ML estimates for possibly hypothetical materials (not calculations):

crystal	symmetry	system	theory	remark	result
RbKAuBi	Ama2	interstitial H	ML-DD-RSH-CAM	further charges may be stable	ε(+1/0) − E_v 1.00 eV
amorphous 39.5La₂O₃-28.6Al₂O₃-31.9TiO₂ (mol%)	-	-	ML-r2SCAN+rVV10	a learned potential made the glass	ΔE_form -3.53 eV atom⁻¹
hexagonal KRb₇Tl₈S₁₆	P6₃22	-	ML-DFT (r2SCAN)	-	incompressibility 24.1 GPa
CsZr16C8P4Se8	P3m1	-	ML-DFT (r2SCAN)	-	incompressibility 57 GPa
trigonal CaRb₂MnV₂O₈	P3̄	(112̄0) surface plane	ML-r2SCAN+U	-	ionization potential 5.42 eV
tetragonal Zn₂GeO₄	I4̄2d	zinc monovacancy, at the chemical potential limit most favorable to the defect	ML-r2SCAN with HSE06 band edges	further charges may be stable	formation energy for E_F in the middle of the band gap 4.05 eV
Rh(001)/NaTaO₃(120)	-	-	ML-r2SCAN+rVV10	this method failed a lab check	interface separation energy 1.26 J/m^2
amorphous Fe₆₀P₂₈B₁₂	-	-	ML-DFT (r2SCAN)	a learned potential made the glass; the modulus is about 15% above a fully relaxed glass's	Young's modulus of elasticity 160 GPa
GaAs₁₋ₓSbₓ (x = 0.75)–Al₀.₅₆₂₅Ga₀.₄₃₇₅As₀.₄₃₇₅P₀.₅₆₂₅ heterointerface, (001) orientation, at the in-plane lattice constant of AlAs	-	-	ML-HSE06 + SOC	this method failed a lab check	band offset CBM(second layer) − CBM(first layer) -0.14 eV
crystalline Mo3CrC4 on amorphous HfSiO4 with 4.5 O/nm² between them	-	-	ML-DFT (r2SCAN)	a learned potential made the glass; this method failed a lab check	effective gate work function φ_m,eff 4.60 eV
monoclinic Ca₈Cu₅Ir₃₂Rh₃₅	C2/m	-	ML-DFT (r2SCAN)	-	incompressibility 232 GPa
cubic RuSi	P2₁3	-	ML-r2SCAN, quasi-harmonic to first order	-	α_V/3 at 300 K (r2SCAN) 5.6 10⁻⁶/K